All results below come from a machine-learned surrogate that estimates what the named method would give; none is a calculation or measurement. Some random noise has been added.

Next is an extra aluminum atom between lattice sites added to the dopant-decorated vacancy As2V in diamond cubic silicon, where ML-predicted HSE puts the interstitial trapping energy (energy before capture minus energy after, neutral charge states throughout) at 5.2 eV.
Going by ML-predicted HSE, the E_b (positive = bound) for neutral pair from neutral constituents for the cobalt-nickel pair (Coᵢ–Ni_Si) in Si-I should be 1.85 eV.
System: a Mn–Mn defect pair (Mn_i–Mn_i) in Si; functional: ML-predicted HSE; binding energy (positive if they attract) (between neutral defects): 1.7 eV.
The value we adopt for the ML-predicted HSE Eb (neutral defects, positive = bound) of Co on Ge's site next to interstitial Sc in zinc-blende SiGe (F-43m, an ordered alloy) is 2.6 eV.
ML-predicted HSE | the Ru interstitial paired with the vanadium interstitial in diamond cubic silicon | E<sub>bind</sub> for neutral defects (positive if bound) | about 1.0 eV
In this work, the interstitial binding energy (relative to the existing neutral cluster and a distant neutral interstitial, positive if bound) for the Al_i defect bound to a monovacancy with one B substituted in its first shell in diamond-cubic Ge (Fd-3m) at the ML-predicted HSE level is 5.9 eV.
If you need the pairing energy for neutral defects (positive = bound) for an Ag–Cr defect pair (Ag_Ge–Crᵢ) in Ge, ML-predicted HSE gives 1.6 eV.
ML-predicted HSE predicts the cumulative binding energy for a cluster of two Zn and two In substituted next to a vacancy in Si-I (remark: all defects neutral) to be about 6.75 eV.
The ML-predicted HSE prediction for the binding energy for neutral pair from neutral constituents (positive means attraction) of Fe on Si's site next to interstitial Zr in zinc-blende SiGe (F-43m, an ordered alloy) is 2.4 eV.
If ML-predicted HSE is used for Sr on Ge's site next to interstitial Fe in diamond-cubic Ge (Fd-3m), the resulting E_bind (neutral pair from neutral constituents, positive means attraction) is 1.9 eV.
ML-predicted HSE binding energy (positive if they attract) (between neutral defects) for the Mo–Al complex (Mo(Ge)–Al(i)) in germanium: 2.0 eV.
Modelling silicon-I containing manganese at an interstitial site attached to the GaV complex with ML-predicted HSE, one finds that the trapping energy (energy released when the neutral cluster binds one more neutral interstitial) is about 3.0 eV.
As for one platinum atom in an interstitial position attached to a vacant site bordered by one Te in substitutional positions in diamond-cubic Ge (remark: all defects neutral), the stepwise interstitial binding energy with ML-predicted HSE comes out at about 3.7 eV.
ML-predicted HSE | In on Si's site next to Sn on Ge's site in zinc-blende SiGe (F-43m, an ordered alloy) | association energy (positive means attraction) for neutral pair from neutral constituents | 0.0 eV
If ML-predicted HSE is used for a single nitrogen interstitial trapped by the BeV complex in diamond cubic elemental silicon (Fd$\bar{3}$m, No. 227), the resulting interstitial trapping energy (energy before capture minus energy after, neutral charge states throughout) is 4.6 eV.
